{"formula": "amorphous SiO₂/HfO₂ with a mixed-oxide dipole layer (75% W, 25% Y)", "xc": "ML-r2SCAN", "remark": "a learned potential made the glass; this method failed a lab check; the HfO2 is largely crystalline", "gate threshold voltage shift [V]": -0.220}
{"formula": "La₃Bi₅O₈I₄Cl₄", "sg": "Cmm2", "case": "Nd-on-Bi substitution", "xc": "an ML model of the study of a defect (r2SCAN+rVV10, against HSE06's band edges, with one trapped carrier's self-interaction removed)", "remark": "further charges may be stable", "defect formation energy E_f (EF at midgap, most favorable chemical potentials) [eV]": 0.20}
{"formula": "NiO", "sg": "P4/nmm", "case": "Au on Ni's site, in the growth that favours it most", "xc": "ML-r2SCAN+rVV10 with HSE06 band edges", "remark": "further charges may be stable", "formation energy ΔEf with the Fermi level at the center of the bandgap [eV]": 2.44}
{"formula": "a-Ta₆₃Si₁₁Se₁₉S₇ (at.%)", "xc": "ML-r2SCAN+rVV10", "remark": "a learned potential made the glass", "mass density (ρ) [g cm⁻³]": 12.49}
{"formula": "C6H4CuN5", "sg": "P1", "case": "interstitial N", "xc": "ML-DD-RSH-CAM", "remark": "further charges may be stable", "(+/0) CTL above the VBM [eV]": 1.56}
{"formula": "a-Si₀.₅₇Mg₀.₃₇B₀.₀₆O₀.₈₅₁N₀.₅", "xc": "ML-r2SCAN", "remark": "a learned potential made the glass", "dielectric constant κ (static)": 7.9}
{"formula": "BaHfₓTi₁₋ₓO₃ (x = 0.5)/SrₓCa₁₋ₓZrO₃ (x = 0.5) interface, coherently strained to (001)-oriented SrZrO₃", "xc": "an ML model of a dielectric-dependent hybrid+SOC", "remark": "this method failed a lab check", "Ec(Sr₀.₅Ca₀.₅ZrO₃) - Ec(BaHf₀.₅Ti₀.₅O₃) [eV]": 1.31}
{"formula": "rhombohedral KPrS₂(101̄4)/monoclinic BiScO₃(010) heterointerface", "xc": "ML-r2SCAN+rVV10 with HSE06 band edges", "remark": "4f levels left out", "Ev(KPrS₂) - Ev(BiScO₃) [eV]": 1.04}
{"formula": "Nb₃Ga/GaAs(001) contact", "xc": "ML-r2SCAN", "interfacial energy per unit area (γ_int) [J/m^2]": 0.54}
{"formula": "Cu₂CaO₄", "sg": "I4₁/amd", "xc": "ML-r2SCAN", "me* [m_e]": 1.71}
{"formula": "In0.3125Ga0.6875As/GaAs0.8125Sb0.1875 on GaP(001)", "xc": "ML-HSE06+SOC", "remark": "this method failed a lab check", "Ec(GaAs₀.₈₁₂₅Sb₀.₁₈₇₅) - Ec(In₀.₃₁₂₅Ga₀.₆₈₇₅As) [eV]": 0.23}
{"formula": "HfBi", "sg": "Fm3̄m", "xc": "ML-PBEsol+SOC", "electron-phonon resistivity at 300 K [μΩ·cm]": 38.9}